V5W2Mo4 (C2/m)
functional: ML-r2SCAN
K0: 244 GPa

CaLaGaGe3 (P4/mmm)
functional: ML-r2SCAN
K0: 60 GPa

Au3NiCo3 (C2/m)
functional: ML-r2SCAN
K0: 164 GPa

SrPd6Sn4 (P-6m2)
functional: ML-r2SCAN
K0: 115 GPa